Values estimated by a neural network for real and hypothetical materials (not simulated directly)

At the ML-r2SCAN level, La2CoAl6 in P-3m1, trigonal shows a formation energy of -0.4 eV per atom.

According to ML-r2SCAN, La2Mg3Ni2Al in Cm, monoclinic has a formation energy of -0.3 eV per atom.

According to ML-r2SCAN, MgCr3S4 in C2/c, monoclinic has a formation energy of -1.1 eV per atom.

According to ML-r2SCAN+rVV10, Re4Xe3O10F14 in P-1, triclinic has a formation energy of -1.7 eV per atom.